# Neural-network predictions

| formula | symmetry | case | theory | result |
|---|---|---|---|---|
| K5NaO2Br2 | Amm2 | - | ML-r²SCAN+rVV10 | crystal binding energy relative to isolated atoms 3.0 eV/atom |
| K7NbP4 | Pmn21, no. 31 | neutral P monovacancy, P-rich | ML-r²SCAN+rVV10 | unrelaxed E_form 3.5 eV |
| Co10Er8In25La12 | P2/m, no. 10 | - | ML-DFT (r2SCAN) | DOS at EF 0.50 per eV per atom |
| Ca3GeMg3O8W | P-1, no. 2 | - | ML-DFT (r2SCAN) | crystal binding energy relative to isolated atoms 5.5 eV/atom |
| monoclinic Ga2O3(100)/cubic TiNiSn(100) stack, coincidence cell 3 | - | - | ML-r²SCAN+rVV10 | dipole potential step across the interface 0.2 eV |
| Ta3Rh4Si | R-3m | - | ML-DFT (r2SCAN) | ε2 at 5 eV excluding the intraband (Drude) term 14 |
| Cu2GdO4 | C2/c, no. 15 | - | ML-r²SCAN shifted to the HSE06 gap | photon energy at which the direct absorption coefficient reaches 10 μm⁻¹ 2.0 eV |
| Y7Pt16 | I-42m | - | ML-DFT (r2SCAN) | second-order elastic constant C44 57 GPa |